Neural-network predictions for known or invented materials

With ML-r²SCAN+rVV10, quasi-harmonic to first order, we obtain for Ac3MoO (space group Pm-3m) a mean linear thermal expansion at 300 K by r2SCAN of 10 10⁻⁶/K.
Calculations on triclinic CuVO4 (space group P-1) with ML-r²SCAN+U yield a mean linear thermal expansion at 300 K of 8 ppm/K.